# Properties predicted by machine learning for known or invented materials (not first-principles results)

With ML-r²SCAN+rVV10, we obtain for amorphous In$_{2}$O$_{3}$-SnO$_{2}$-TiO$_{2}$ (37.3 mol% SnO$_{2}$ and 24.2 mol% In$_{2}$O$_{3}$, balance TiO$_{2}$) (remark: a learned potential made the glass) a modulus of elasticity of 117 GPa.
Calculations on amorphous Ta$_{2}$O$_{5}$-Bi$_{2}$O$_{3}$-TiO$_{2}$-Nb$_{2}$O$_{5}$ (26.2 mol% Bi$_{2}$O$_{3}$, 13.1 mol% TiO$_{2}$ and 5.6 mol% Nb$_{2}$O$_{5}$, balance Ta$_{2}$O$_{5}$) with ML-r²SCAN+rVV10 (remark: a learned potential made the glass) yield a modulus of elasticity of 77 GPa.
With ML-r²SCAN+rVV10, we obtain for amorphous Te$_{62}$Sb$_{21}$W$_{14}$Se$_{3}$ (remark: a learned potential made the glass) a modulus of elasticity of 24 GPa.
Calculations on amorphous W53Al38Ir9 with ML-r2SCAN (remark: a learned potential made the glass; the modulus is about 15% above a fully relaxed glass's) yield a modulus of elasticity of 196 GPa.